These calculated values have been blurred a little, so none is exact

Hf on Ga's site next to N on O's site in monoclinic Ga2O3 was studied in approximate HSE06, where its +1/0 ionization level above the VBM equals 2.08 eV.